Y$_{6}$AuBi$_{2}$(10-11) surface (P-62m) by ML-r2SCAN+rVV10 → surface energy γ 1.15 J/m²
CuPd(110) on LaScO3(100) (orthorhombic perovskite structure) by ML-r2SCAN+rVV10 with HSE06 band edges → Schottky barrier Φ$_{n}$ 2.86 eV
Cs$_{3}$Sc$_{2}$GeTe$_{2}$Se$_{4}$ (P-1) by ML-r2SCAN+rVV10 → average linear thermal expansivity at T = 300 K 20.5 10⁻⁶/K
Y$_{3}$Te$_{4}$(01-18) surface (R-3m) by ML-r²SCAN → workfunction 3.74 eV